Surrogate-model predictions

At the ML-predicted r2SCAN+rVV10 level, P63/mcm Y5Ge3(0001) on Fm-3m Ni(111) shows an interfacial work of separation of 3.07 J m-2.
According to ML-predicted r2SCAN+rVV10, P4mm PbTiO3(210) on Pnnm InS(010) has an interfacial work of separation of 1.12 J m-2.
At the ML-predicted r2SCAN+rVV10 level, the VN(001)/Sb(0001) interface (remark: this method has passed no lab check, and failed one on pairs that react) shows an interfacial work of separation of 0.8 J m-2.
According to ML-predicted r2SCAN+rVV10, the Sn-terminated Zr₂SnC(0001)/RuAl(110) interface (remark: this method has passed no lab check, and failed one on pairs that react) has an interfacial work of separation of 3.29 J m-2.